Estimates, from a fitted model

For each compound: ML-estimated c-axis length [Å]; ML-estimated enthalpy of formation ΔH_f [eV/atom]; ML-estimated characteristic Debye temperature [K]
ErPr2 (P6/mmm, #191), 11.12 -0.08 160
CsLuSe2 (R-3m, #166), 24.98 -1.9 200
CsCdAs (P4/nmm, #129), 8.40 -0.50 170
F6SnSr (R-3, #148), 13.56 -3.3 210